Estimated by a model fitted to DFT

ML-predicted hybrid DFT (HSE06) gives a Re_{Hf}-As_{Hf} pair in baddeleyite-type hafnium oxide an E_bind ((As_{Hf}-Re_{Hf})^{4-} formed from As_{Hf}^{3-} + Re_{Hf}^{-}, energy released on pairing) of 0.05 eV.